Surrogate-model predictions for known or invented materials (not calculations)

Ga0.875Al0.125As/GaAs heterojunction grown on GaAs(110) by ML-HSE06 + SOC (remark: this method failed a lab check) → conduction band offset ΔEc (positive if lower in Al0.125Ga0.875As) -0.07 eV